Output of a DFT surrogate (not calculations).

compound  space group  theory  remark  result
FeZn2Bi2  P-6m2  ML-r²SCAN  -  energy advantage of parallel spin alignment over the best alternative arrangement -10 meV per magnetic atom
SrB2C2  No. 127  ML-r²SCAN  -  ħω_p,min 1.0 eV
Mg2PbGeS4  I-42m  ML-DD-r²SCANH with spin-orbit coupling  -  Eg^dir − Eg (DD-r2SCANH) 0.09 eV
Tl6MnP2  P-62m  ML-r²SCAN  -  μ_0M_s 0.02 T
SrAg2Zn4  No. 139  ML-r²SCAN  -  fraction of daylight transmitted by a 10-nm-thick film 22 %
As8Te3  No. 166  ML-r²SCAN+D4  -  magnetic moment per atom 0.00 μB per atom
Pu7Sc3As9S8  P-1  ML-r²SCAN  -  magnetic moment per atom 0.65 μB per atom
Sr3Zn3Ga2  No. 63  ML-r²SCAN  -  transverse elastic wave velocity vt 2.2 km/s
CaAlSi2  P-3m1  ML-r²SCAN  -  ħω_p,min 1.4 eV
amorphous Ir52Ge37Ba6La5 oxide  -  ML-r²SCAN+rVV10  a learned potential made the glass  mean nearest-neighbour bond distance 2.08 Å
NiCuZnGa  No. 216  ML-r²SCAN  -  ε2 at 3 eV excluding the intraband (Drude) term 13
melt-quenched amorphous molybdenum-iron-cobalt (34 at.% Mo, 33 at.% Fe and 33 at.% Co)  -  ML-r²SCAN  a learned potential made the glass  mean nearest-neighbour bond distance 2.65 Å
LaPdGa2Si  No. 44  ML-r²SCAN  -  elastic constant C44 55 GPa
Bi2GeO5  No. 36  ML-r²SCAN  -  polaron binding energy for holes 224 meV
YCsSnBr6  No. 14  ML-r²SCAN + SOC  -  r2SCAN-calculated gap including spin-orbit effects 3.4 eV
La5Y2Al9Zn2Ag2  No. 123  ML-r²SCAN  -  DOS at EF with SOC 0.41 per eV per atom